Neither calculated nor measured, every value below is a machine-learned model's estimate of what the named method would find. Some random noise has been added.

The table lists the ML-estimated hybrid DFT (HSE06) pair binding strength (energy by which the neutral pair lies below its separate neutral constituents) for one B atom adsorbed on the sheet in the first coordination shell of H substituting for Se in 1L-WSe2 as 2.87 eV.
We consider an interstitial Mo atom neighboring substitutional Si on the O site (Mo_i–Si_O) in monoclinic zirconium(IV) oxide (P21/c), for which the ML-estimated hybrid DFT (HSE06) binding energy (positive if they attract) (between neutral defects) is about 2.7 eV.
The complex binding energy (neutral pair from neutral constituents, > 0 is attractive) for the P_{O}-Cl_{i} complex in monoclinic zirconia, according to ML-estimated hybrid DFT (HSE06), is 2.9 eV.
Based on ML-estimated hybrid DFT (HSE06), the E<sub>bind</sub> (neutral pair from neutral constituents, isolated defects minus complex) for the niobium–palladium complex (Nb<sub>i</sub>–Pd<sub>i</sub>) in gallium(III) nitride (GaN) is estimated at 2.7 eV.
The value we adopt for the ML-estimated hybrid DFT (HSE06) complex binding energy (isolated defects minus complex) for neutral defects of interstitial H next to interstitial Mo in 3C-SiC (F-43m) is about 1.8 eV.
With exchange and correlation described by ML-estimated hybrid DFT (HSE06), the binding energy (positive if they attract) (between neutral defects) for Te on O's site next to interstitial Mn in rutile GeO2 (P42/mnm) is -0.6 eV.
Applied to a V(O)-Pd(Si) pair in sinoite (N₂OSi₂), ML-estimated hybrid DFT (HSE06) gives the complex binding energy for neutral defects (energy released on pairing) as 5.0 eV.
According to ML-estimated hybrid DFT (HSE06), the E<sub>b</sub> (neutral pair from neutral constituents, isolated defects minus complex) for a fluorine dopant on a selenium site complexed with a gold dopant on a tungsten site in 2H-WSe<sub>2</sub> equals about 2.21 eV.
What does ML-estimated hybrid DFT (HSE06) give for the binding energy (positive if they attract) (between neutral defects) of interstitial Pd next to interstitial Sc in anatase TiO2 (I41/amd)? 0.7 eV.
Going by ML-estimated hybrid DFT (HSE06), the association energy (neutral pair from neutral constituents, isolated defects minus complex) for a pair made of a substitutional B impurity at the Mo site and an interstitial O atom in 2H-molybdenum disulfide should be 1.0 eV.
Note that the ML-estimated hybrid DFT (HSE06) binding energy (positive if they attract) (between neutral defects) for a nearest-neighbor Br_O–V_O pair in cuprite Cu2O is 0.7 eV.
Checked the ML-estimated hybrid DFT (HSE06) binding energy (positive if they attract) (between neutral defects) for the complex formed by a chlorine atom occupying a selenium lattice site and a tin atom occupying a zinc lattice site in zinc selenide and got 1.8 eV.
With ML-estimated hybrid DFT (HSE06), the binding energy (positive if they attract) (between neutral defects) for a ruthenium dopant on a lanthanum site next to a nitrogen interstitial in hexagonal lanthana is 2.5 eV.
The ML-estimated hybrid DFT (HSE06) number for the pair binding energy (neutral pair from neutral constituents, > 0 is attractive) of a S–Na defect pair (S_{O}–Na_{i}) in bixbyite indium sesquioxide (Ia-3, cubic) is about 0.1 eV.
[ML-estimated hybrid DFT (HSE06)] The E_b (isolated defects minus complex) for neutral defects for Te on O's site next to interstitial Zr in cubic Sc2O3 (Ia-3) is 1.19 eV.
